Machine-learning estimates, not calculations

Cl migration by the vacancy mechanism in SiC (P63mc) (4H, on C's site, paired with a vacancy of C, charge -1) was studied in ML-predicted r2SCAN, where its migration barrier equals 3.62 eV.